Output of a DFT surrogate for possibly hypothetical materials

ThZn5In2S10 (P2) was studied in ML-r2SCAN meta-GGA, where its electronic contribution to the dielectric constant equals 5.8.
Within ML-r2SCAN meta-GGA, rhombohedral lead metatantalate (R-3m) is found to have a formation energy per atom of -2.7 eV/atom.
amorphous Al0.9P0.1O1.6 on Si3Ge was studied in ML-r²SCAN with hybrid band edges (remark: a learned potential made the glass; this method failed a lab check), where its conduction band step from the semiconductor to the insulator equals 2.2 eV.
Within ML-r²SCAN+U, monoclinic Ca$_2$RhVO$_6$ (P2$_1$/c) (remark: without LO-TO splitting) is found to have a maximum zone-center phonon frequency (no LO-TO splitting) of 753 cm^-1.
Within an ML model of the study of a defect (r²SCAN+rVV10, against HSE06's band edges), Ge on N's site in Zn(N3)2 (P21/c) (remark: further charges may be stable) is found to have a mid-gap defect formation energy in the most favourable chemical-potential limit of 3.5 eV.
amorphous Si96Ga4 oxynitride with 31% N was studied in an ML model of a learned potential, where its density ρ equals 2.6 g/cm^3.
tetragonal KSrBiWO$_6$ (P4$_2$/nnm) was studied in ML-r2SCAN meta-GGA, where its B$_0$ equals 111 GPa.
Within ML-r2SCAN meta-GGA, triclinic Cd$_2$Cu$_{13}$H$_{32}$C$_{13}$N$_6$O$_{12}$ (P-1) is found to have a static dielectric constant κ of 7.
amorphous SiO$_2$/HfO$_2$ with a mixed-oxide dipole layer (50% Cs, 50% In) was studied in ML-r2SCAN meta-GGA (remark: a learned potential made the glass; this method failed a lab check; the HfO2 is largely crystalline), where its V$_t$ shift equals -1.26 V.
Within ML-r2SCAN meta-GGA, monoclinic lanthanum arsenate (10-1) (P2$_1$/c) is found to have a surface energy of 0.6 J/m^2.
Within ML-r²SCAN+rVV10, monolayer TiS3 on Ta(100) is found to have an unrelaxed work of separation W$_{sep}$ of 6.7 J/m^2.
Within ML-HSE06 hybrid DFT, Ni29Ir2O32 (R-3m) is found to have a predicted band-gap energy of 3.1 eV.
CaPdCuP2 (I-4m2) was studied in ML-r2SCAN meta-GGA, where its B$_0$ equals 113 GPa.
Within ML-r²SCAN+rVV10 with HSE06 band edges, the V$_2$B$_3$(010)/barium peroxide (001) interface (remark: this method failed a lab check) is found to have an n-type Schottky barrier height of 2.3 eV.
Rb3HfTa2BiO10 (C2221) was studied in ML-r2SCAN meta-GGA, where its effective hole mass equals 1.9 m₀.
Within ML-r²SCAN+rVV10, single-layer WSi$_2$N$_4$ in contact with indium(101) is found to have an unrelaxed work of separation W$_{sep}$ of 0.3 J/m^2.
Within ML-r2SCAN meta-GGA, trigonal Rb$_5$Nb$_3$Tl$_{10}$H$_2$O$_{20}$ (P-31c) is found to have a predicted band-gap energy of 1.7 eV.
Within ML-HSE06 hybrid DFT, rhombohedral Ca$_3$Sr$_2$O$_2$N$_2$ (R-3m) is found to have an electronic contribution to the dielectric constant of 4.4.
Within ML-r²SCAN+U+rVV10, tetragonal Rb$_3$MnCl$_5$ (I4/mcm) is found to have an effective hole mass of 8 m₀.
Within ML-r2SCAN meta-GGA, tetragonal La$_2$Y$_4$In$_3$Co$_2$Sn$_9$ (P-42m) is found to have a B$_0$ of 66 GPa.
Within ML-r²SCAN+rVV10 with HSE06 band edges, a N substitutional on Te in CsBa$_{4}$Li$_{7}$Ge$_{4}$Te$_{16}$ (P$\bar{1}$, #2) (remark: further charges may be stable) is found to have a transition level ε(0/-) measured from the VBM of 0.3 eV.
hexagonal W$_2$Co$_3$Au (0001) (P6$_3$/mmc) was studied in an ML model of the study of adsorption in HSE06 (starting from r²SCAN's structures), where its chlorine adsorption energy calculated with the HSE06 hybrid functional equals -1.1 eV.
Within ML-r²SCAN+rVV10, rhombohedral LiGeCl$_3$ (R3c) is found to have an effective mass of electrons of 1.2 m₀.
amorphous Si64Y21As15 oxide was studied in ML-r²SCAN with HSE06's shift (remark: a learned potential made the glass; this method failed a lab check), where its predicted Tauc band gap equals 6.0 eV.